# Machine-learning estimates for materials that may not exist (not simulated directly)

Interstitial Ni in MgZn2S3 (space group Imm2) was studied in an ML model of the study of a defect (r²SCAN+rVV10, against HSE06's band edges) (remark: further charges may be stable), where its ΔEf of the defect at midgap under optimal growth conditions for its formation equals 1.92 eV.
the NaTaO₃–LaAl₀.₂₅Sc₀.₇₅O₃ heterointerface on LaGaO₃(001) was studied in an ML model of a dielectric-dependent hybrid+SOC (remark: this method failed a lab check), where its CBM of LaAl₀.₂₅Sc₀.₇₅O₃ relative to NaTaO₃ equals 2.23 eV.
amorphous As₈Zr₆Te₇₆Se₁₀ was studied in ML-r²SCAN with HSE06's shift (remark: a learned potential made the glass; this method failed a lab check), where its estimated Tauc-plot optical bandgap equals 0.63 eV.
Within ML-DFT (PBEsol), neutral V_{Ta} in Ta₅Sn₃ (space group I4/mcm, tetragonal) (Ta-rich regime) is found to have an E_f of 1.30 eV.
the β-Al₀.₅In₀.₂₅Ga₁.₂₅O₃–β-Al₀.₇₅Ga₁.₂₅O₃ heterointerface on β-Al₁.₅In₀.₂₅Ga₀.₂₅O₃(010) was studied in an ML model of a dielectric-dependent hybrid+SOC (remark: this method failed a lab check), where its VBM of β-Al₀.₅In₀.₂₅Ga₁.₂₅O₃ relative to β-Al₀.₇₅Ga₁.₂₅O₃ equals 0.12 eV.
The (010) surface of Fe2AlB2 (space group Pbam) was studied in ML-r2SCAN meta-GGA, where its E_vac − EF equals 4.24 eV.
V_{S} migration in Mo₅S₈ (space group C2/m, monoclinic) (ion charge: -2, path: the easiest) was studied in ML-r²SCAN on a learned potential's paths, where its migration barrier equals 1.69 eV.
Zr2Si on ZnSe(001) was studied in ML-r2SCAN meta-GGA, where its interfacial energy equals -0.01 J m-2.
distorted infinite-layer CaFeO₂ was studied in ML-r²SCAN+U, where its average linear thermal expansion coefficient at 300 K equals 9.1 ppm/°C.
Within ML-r2SCAN meta-GGA, amorphous As64Al20Ta16 oxynitride with 35% N (remark: a learned potential made the glass) is found to have a formation energy E_f of -1.73 eV/atom.
Within ML-r2SCAN meta-GGA, MgLa₂O₄ (space group Imma, orthorhombic) is found to have a direction-averaged phonon thermal conductivity of the isotopically pure crystal at 300 K from the Boltzmann transport equation with r2SCAN of 3.4 W/(m·K).
Se₁₁MoO₃₆ (space group Pmmm, orthorhombic) was studied in ML-r²SCAN+rVV10, where its estimated band gap Eg equals 1.06 eV.
Within ML-r²SCAN+rVV10, RbLiGeF₆ (space group P312, trigonal) is found to have an E_form of -3.01 eV/atom.
CsRb2Cu3P2 (space group R-3m) was studied in ML-HSE06 hybrid DFT, where its estimated band gap Eg equals 1.98 eV.
Within an ML model of a dielectric-dependent hybrid+SOC, BaTiO3/LaInO3 on YSc0.25In0.75O3(001) (remark: this method failed a lab check) is found to have a CBM of LaInO₃ relative to BaTiO₃ of 1.63 eV.
Within ML-r²SCAN with HSE06 band edges, N_{In} in NH₄In₄Br₅ (space group Cmm2, orthorhombic) (remark: further charges may be stable) is found to have a (0/-) charge transition level above the VBM of 1.18 eV.
Within ML-r²SCAN with HSE06's shift, amorphous Si92La5Zr3 oxide (remark: a learned potential made the glass; this method failed a lab check) is found to have an estimated Tauc-plot optical bandgap of 6.47 eV.
Within ML-r²SCAN+U, a (112̄0) slab of CaMnOS (space group P6₃mc, hexagonal) is found to have an IP of 4.70 eV.
Within ML-r2SCAN meta-GGA, RaSn(PO₄)₂ (space group C2/m, monoclinic) is found to have a CBM effective mass of 0.60 m_e.
amorphous Sb60Y40 oxynitride with 13% N was studied in ML-HSE06 hybrid DFT (remark: a learned potential made the glass), where its estimated electronic band gap taking tail states into account equals 3.31 eV.
Within ML-r²SCAN+U, Li₂Mn₃SiO₆ (space group P31m, trigonal) is found to have a G-modulus of 34.9 GPa.
Within an ML model of a learned potential, amorphous Si₀.₆₁Ti₀.₃₉O₁.₄₇₉N₀.₃₄₇ is found to have a mass density ρm of 2.97 g/cc.
Within ML-r²SCAN+rVV10, bilayer MnCl₂ (remark: this method failed a lab check) is found to have a W_sep of 0.188 J m-2.
Within ML-r²SCAN+rVV10, CsRbTl₂Te₄ (space group Aea2, orthorhombic) is found to have an estimated band gap Eg of 0.68 eV.